Learned estimates of DFT results for real and hypothetical materials.

## hexagonal P3 Pd2 Sr3 [P-62m, No. 189], (102) face
ML-DFT-r2SCAN results
surface energy: 0.81 J/m2

## B2Ir2O7 [Fd-3m], (111) surface
ML-r2SCAN+rVV10 results
surface energy: 1.59 J/m2

## cubic Ag1 Si4 Tm1 [F-43m, No. 216], (211) face
ML-DFT-r2SCAN results
surface energy: 0.96 J/m2

## cubic O12 Pb1 Re4 [Im-3m, No. 229], (211) face
ML-DFT-r2SCAN results
surface energy: 1.10 J/m2

## RbGe3NbO9 [P-4], (101) surface
ML-DFT-r2SCAN results
surface energy: 0.93 J/m2

## monoclinic F2 Hf1 In1 O2 [P2/c, No. 13], (010) face
ML-r2SCAN+rVV10 results
surface energy: 0.63 J/m2

## trigonal Bi1 F2 Li1 Te1 [P3m1, No. 156], (11-20) face
ML-r2SCAN+rVV10 results
surface energy: 0.47 J/m2

## monoclinic Be1 Cu1 Ga1 Se7 Te5 Zn9 [P2/m, No. 10], (101) face
ML-DFT-r2SCAN results
surface energy: 0.32 J/m2

## cubic Cl1 Y1 Zn2 [Fm-3m, No. 225], (331) face
ML-DFT-r2SCAN results
surface energy: 0.48 J/m2

## tetragonal O1 Sb1 Sc3 Te1 [P4/mmm, No. 123], (100) face
ML-DFT-r2SCAN results
surface energy: 0.66 J/m2

## monoclinic Hf7 O32 Zn16 Zr1 [C2/m, No. 12], (311) face
ML-DFT-r2SCAN results
surface energy: 1.13 J/m2

## monazite-type SrSeO4, (11-2) face
ML-r2SCAN+rVV10 results
surface energy: 0.57 J/m2